Crystal & Symmetry & Functional & Static dielectric constant \\
\hline
ZnHfP2 & I-42d & ML-r2SCANh & 12.4 \\
HfSnO4 & I-4m2 & ML-r2SCAN & 11.3 \\